Machine-learning estimates, not calculations

{"formula": "ferroelectric orthorhombic hafnium oxide", "case": "Lu on the Hf site next to Mg on the Hf site", "xc": "ML-HSE06", "pairing energy for Lu_Hf^{0} + Mg_Hf^{+} → (Lu_Hf–Mg_Hf)^{+} (energy cost of separating the pair) [eV]": 0.91}
{"formula": "rutile tin dioxide", "case": "Be on the Sn site next to a F interstitial defect", "xc": "surrogate HSE06", "pairing energy for Be_Sn^{+} + F_i^{0} → (Be_Sn–F_i)^{+} (energy cost of separating the pair) [eV]": 1.42}